Surrogate-model predictions

ML-estimated r2SCAN+rVV10 run on I4_1/amd WB(001) on top of R-3m AgScO2(01-12) (remark: this method failed a lab check: work of separation) finished: work of separation = 1.89 J/m²
ML-estimated r2SCAN+rVV10 run on P4/nmm ZrS(001) on top of P4_132 Ta3Al2C(100) finished: work of separation = 1.87 J/m²
ML-estimated r2SCAN+rVV10 run on Fm-3m Na2O(110) on top of F-43m CdTe(110) finished: work of separation = 0.47 J/m²
ML-estimated r2SCAN+rVV10 run on Fm-3m InTe(100) on top of P6_3/mmc SrAgP(10-14) (remark: this method failed a lab check: work of separation) finished: work of separation = 0.95 J/m²
ML-estimated r2SCAN+rVV10 run on P-3m1 TiTe2(0001) on top of P4_2/mnm TaO2(100) finished: work of separation = 0.33 J/m²
ML-estimated r2SCAN+rVV10 run on Pm-3m LaZn(110) on P-3m1 Ni2In3(0001) finished: work of separation = 2.33 J/m²
ML-estimated r2SCAN+rVV10 run on Fm-3m Co(111) on F-43m AgI(110) (remark: this method failed a lab check: work of separation) finished: work of separation = 1.18 J/m²
ML-estimated r2SCAN+rVV10 run on P-4m2 AlGaAs2(100) [zincblende (110)] on top of P-3m1 La2O3(0001) finished: work of separation = 0.98 J/m²
ML-estimated r2SCAN+rVV10 run on Cmcm YSi(010) on Pnma Ni2Si(100) finished: work of separation = 3.33 J/m²
ML-estimated r2SCAN+rVV10 run on P4_2/mmc PtS(110) on top of P4_2/mnm SnO2(100) finished: work of separation = 1.17 J/m²
ML-estimated r2SCAN+rVV10 run on Fm-3m YB12(110) on top of Fm-3m HfB12(110) finished: work of separation = 6.52 J/m²
ML-estimated r2SCAN+rVV10 run on Fm-3m Cu(111) on top of P-6m2 GaSe(0001) (remark: this method failed a lab check: work of separation) finished: work of separation = 0.61 J/m²